Estimates, from a fitted model

compound | ML-estimated Debye characteristic temperature [kelvins]
SnBi2: 140
Co₂P₂Sn: 420
Si₀.₈₅O₀.₁₅ (Cmce): 530
K₁.₁₈₇₅Cs₀.₀₆₂₅Bi₇.₂₅Pb₃.₅Se₁₅: 170
ZrMn2Se6 (Fdd2): 230
V₆LuGe₆: 500
S₂P: 210
Pt₅SrAs₃: 210